Machine-learning estimates, not calculations

| formula | symmetry | system | functional | binding energy with the Fermi level at mid-gap [eV] |
|---|---|---|---|---|
| zinc-blende GaAs | F-43m | Ge on Ga's site next to interstitial F | surrogate HSE06 | 0.39 |